Ag9Zn5Al6La5 (space group Immm, orthorhombic)
functional: ML-r²SCAN
shear modulus μ: 31.0 GPa

niobium in gold at 800 K
functional: ML-r²SCAN
free energy of solute segregation to grain boundaries: -0.19 eV